Estimates, from a fitted model

ML-estimated highest Raman-active frequency [THz]:
CsGe3O8Y is 28.5
dibarium germanate is 22.9
thallium(I) orthovanadate is 23.6
As0.5Bi0.5 is 4.56
Sr2CdMoO6 is 24.1
erbium orthoniobate is 24.5
MnPdO2 is 19.4
Pr0.1Nd0.9Ga3B4O12 (#155) is 40.2